Formula & Space group & Case & Theory & Surface energy σ [J/m^2] \\
\hline
Sc3Ni4Al & Immm & (105) surface & ML-DFT-r2SCAN & 1.6 \\
Al$_{2}$GaInP$_{4}$ & I$\bar{4}$2m & (110)-oriented surface & ML-r2SCAN+rVV10 & 1.0 \\
C$_{8}$H$_{4}$ClN$_{2}$OTl & P2$_{1}$/c & (001)-oriented surface & ML-r2SCAN+rVV10 & 0.2 \\
Ti3NbC2N2 & R-3m & (0001) surface & ML-DFT-r2SCAN & 3.3 \\
V3Mn2Rh & R-3c & (11-20) surface & ML-r2SCAN+rVV10 & 2.6 \\
ScCa$_{3}$N$_{3}$ & P2$_{1}$/c & (001)-oriented surface & ML-r2SCAN+rVV10 & 1.2 \\
FeTbSi & P4/nmm & (101)-oriented surface & ML-DFT-PBEsol & 1.7 \\
FeHgCuS$_{3}$ & C2 & (001)-oriented surface & ML-r2SCAN+rVV10 & 0.5 \\
CdTi$_{15}$B$_{16}$ & Cmm2 & (001)-oriented surface & ML-DFT-r2SCAN & 2.1 \\
Ni$_{2}$Al$_{6}$Ba$_{3}$Sb$_{4}$ & R3m & (12$\bar{3}$2)-oriented surface & ML-r2SCAN+rVV10 & 0.8 \\
Sb$_{2}$Ni$_{2}$Sn & P4/mbm & (101)-oriented surface & ML-DFT-r2SCAN & 0.5 \\
Rh$_{5}$La & P6/mmm & (20$\bar{2}$1)-oriented surface & ML-DFT-r2SCAN & 1.8 \\
Mn$_{2}$Ti$_{6}$Hf$_{3}$O$_{21}$ & Amm2 & (001)-oriented surface & ML-r2SCAN+U & 1.1 \\
SnSi$_{36}$O$_{36}$ & P$\bar{3}$m1 & (0001)-oriented surface & ML-DFT-r2SCAN & 0.6 \\
CuSc$_{2}$Sb$_{4}$ & P$\bar{4}$m2 & (112)-oriented surface & ML-DFT-r2SCAN & 0.7 \\
La2Sc14Nb7W & P6/mmm & (10-11) surface & ML-DFT-r2SCAN & 1.4 \\
Ca$_{24}$GeSi$_{7}$O$_{40}$ & I$\bar{4}$m2 & (101)-oriented surface & ML-DFT-r2SCAN & 1.1 \\
Zn$_{3}$Ba$_{7}$ & P6$_{3}$mc & (11$\bar{2}$0)-oriented surface & ML-DFT-r2SCAN & 0.4 \\
MoWCe$_{2}$N$_{6}$ & P2$_{1}$/c & (010)-oriented surface & ML-DFT-r2SCAN & 1.3 \\
Sc$_{5}$GeSe$_{5}$ & C2/m & (010)-oriented surface & ML-r2SCAN+rVV10 & 0.7 \\
ZrSrSb & I4/mmm & (100)-oriented surface & ML-DFT-PBEsol & 0.9 \\
PdCaO$_{3}$ & C2/m & (20$\bar{1}$)-oriented surface & ML-DFT-r2SCAN & 1.2 \\
MoBaO$_{3}$ & Pm$\bar{3}$m & (100)-oriented surface & ML-DFT-PBEsol & 1.3 \\
U$_{2}$YRbO$_{8}$ & R$\bar{3}$m & (10$\bar{1}$4)-oriented surface & ML-DFT-r2SCAN & 0.6 \\